Machine-learning estimates for real and hypothetical materials (not calculations):

[ML-r2SCAN+rVV10 with HSE06 band edges] 1L GaTe on a Pd (111) electrode (remark: this method failed a lab check): barrier height Φ_Bn = 1.0 eV
[ML-r2SCAN+rVV10 with HSE06 band edges] monolayer MoSSe (S side down) on RuAl(110) (remark: this method failed a lab check): barrier height Φ_Bn = 0.7 eV
[ML-r2SCAN+rVV10 with HSE06 band edges] 1L phosphorene on a Rh (111) electrode (remark: this method failed a lab check): barrier height Φ_Bn = 0.5 eV
[ML-r2SCAN+rVV10 with HSE06 band edges] 1L HfSe2 on a Cu (111) electrode (remark: this method failed a lab check): barrier height Φ_Bn = 0.2 eV